ML estimates for possibly hypothetical materials (not simulated directly)

With ML-r2SCAN, we obtain for the crystalline AgCd–a-Al2O3 interface (remark: a learned potential made the glass) an unrelaxed work of separation of 0.53 J m-2.
Calculations on IrSn on amorphous HfO2 with ML-r2SCAN (remark: a learned potential made the glass) yield an unrelaxed work of separation of 0.56 J m-2.
With ML-r2SCAN, we obtain for the crystalline V3Nb–a-HfO2 interface, with 4.5 O/nm² at the interface (remark: a learned potential made the glass) an unrelaxed work of separation of 3.31 J m-2.
Calculations on the crystalline Ta3TiN4–a-HfO2 interface with ML-r2SCAN (remark: a learned potential made the glass) yield an unrelaxed work of separation of 1.28 J m-2.
Calculations on the Zr3Sn–a-SiO2 interface with ML-r2SCAN (remark: a learned potential made the glass) yield an unrelaxed work of separation of 1.30 J m-2.
Calculations on the largely disordered La3Ir–a-ZrO2 interface with ML-r2SCAN (remark: a learned potential made the glass) yield an unrelaxed work of separation of 4.13 J m-2.
Calculations on the crystalline Ta3Zr–a-ZrO2 interface, with 7 O/nm² at the interface with ML-r2SCAN (remark: a learned potential made the glass) yield an unrelaxed work of separation of 2.76 J m-2.
With ML-r2SCAN, we obtain for the crystalline CoYN2–a-Al2O3 interface (remark: a learned potential made the glass) an unrelaxed work of separation of 2.05 J m-2.
Calculations on the Cu–a-ZrO2 interface with ML-r2SCAN (remark: a learned potential made the glass) yield an unrelaxed work of separation of 1.18 J m-2.
Calculations on the LuZr–a-HfSiO4 interface with ML-r2SCAN (remark: a learned potential made the glass) yield an unrelaxed work of separation of 3.05 J m-2.
Calculations on the largely disordered CdPt–a-Al2O3 interface, with 4.5 O/nm² at the interface with ML-r2SCAN (remark: a learned potential made the glass) yield an unrelaxed work of separation of 2.80 J m-2.
With ML-r2SCAN, we obtain for the crystalline Ni3Mo–a-HfO2 interface (remark: a learned potential made the glass) an unrelaxed work of separation of 2.25 J m-2.
Calculations on the HfCu–a-Al2O3 interface with ML-r2SCAN (remark: a learned potential made the glass) yield an unrelaxed work of separation of 2.85 J m-2.
With ML-r2SCAN, we obtain for the Ir3Cr–a-Al2O3 interface (remark: a learned potential made the glass) an unrelaxed work of separation of 1.78 J m-2.
Calculations on the Nb3Ta–a-Al2O3 interface with ML-r2SCAN (remark: a learned potential made the glass) yield an unrelaxed work of separation of 2.92 J m-2.
Calculations on the TiSi3–a-HfO2 interface, with 2 O/nm² at the interface with ML-r2SCAN (remark: a learned potential made the glass) yield an unrelaxed work of separation of 2.75 J m-2.